A fitted model's guesses for materials that may not exist (not first-principles results).

[ML-HSE06 on a learned potential's paths] CdMgSe2 [P-4m2], Se migration by the interstitial mechanism, path: the easiest: migration energy ΔE_m = 0.42 eV
[ML-r2SCAN on a learned potential's paths] ZnMgNI [Pnma], Zn diffusion via vacancies, ion charge: 1, path: the easiest: migration energy ΔE_m = 0.76 eV
[ML-r2SCAN on a learned potential's paths] CaZnSe₂ [I4̄2d], Zn diffusion via vacancies, ion charge: 2, path: the easiest: migration energy ΔE_m = 0.63 eV
[ML-r2SCAN+rVV10 on a learned potential's paths] ZnHgSe₂ [P4̄m2], diffusion of interstitial Se, path: the easiest: migration energy ΔE_m = 0.21 eV